rhombohedral Sr24Ni7MgO32 (space group No. 160)
functional: ML-PBE0
heat of formation: -2.41 eV/atom

tetragonal MgGaAlSe4 (space group No. 82)
functional: ML-r2SCAN+rVV10
effective mass of electrons: 0.272 m_0

monoclinic Nd2SiO5 (space group No. 15)
functional: ML-r2SCAN
remark: without LO-TO splitting
highest optical phonon frequency at Γ: 974 cm^-1

monoclinic C10H4O9Ca2 (space group No. 15)
functional: ML-r2SCAN+rVV10
hole effective mass mh*: 8.1 m_0

monoclinic Al (space group No. 12), dilute Ba dopant
functional: ML-r2SCAN+rVV10
enthalpy of dissolution of the solute from its elemental form: 2.63 eV

monoclinic CePrIr2Br12 (space group No. 9)
functional: ML-r2SCAN+U+rVV10
effective mass of electrons: 22.1 m_0

Pb(001) on Si-ended V3Si(111) (A15 structure)
functional: ML-r2SCAN+rVV10
remark: this method failed a lab check
work of separation: 1.81 J m⁻²

ZrSiS/1L SnSe2 junction
functional: ML-r2SCAN+rVV10 with HSE06 band edges
remark: this method failed a lab check
electron barrier height: 0.21 eV

P42/mnm ZnF2(110) on R-3m RbDySe2(10-11)
functional: ML-r2SCAN+rVV10 with HSE06 band edges
remark: 4f levels left out
valence band discontinuity ΔEv (positive if higher in the film): -4.21 eV

orthorhombic EuLaTe6 (space group No. 59)
functional: ML-r2SCAN+rVV10
bulk modulus B0: 40.2 GPa

a-SiO2/RaO_x/a-HfO2 (3.6×10¹⁴ Ra atoms/cm² in the interlayer)
functional: ML-r2SCAN
remark: a learned potential made the glass; this method failed a lab check; the HfO2 is largely crystalline
gate threshold voltage shift: -1.120 V

trigonal BaMn2Cl6 (space group No. 162)
functional: ML-r2SCAN+U
bulk modulus B0: 34.3 GPa

orthorhombic SrCa2Ge (space group No. 63)
functional: ML-r2SCAN
Drude plasma frequency: 1.29 eV

Ca0.5Pb0.5Hf0.25Sn0.75O3/AgNbO3 interface grown on KSbO3(001)
functional: an ML model of a dielectric-dependent hybrid + spin-orbit coupling
remark: this method failed a lab check
conduction band discontinuity ΔEc (positive if higher in the second layer): -1.98 eV

tetragonal TlH2AsO4 (space group No. 122), (102) surface plane
functional: ML-r2SCAN
surface formation energy: 0.23 J m⁻²

hexagonal Pm4HgS2 (space group No. 194)
functional: ML-HSE06
remark: 4f levels left out
predicted Eg: 0.00 eV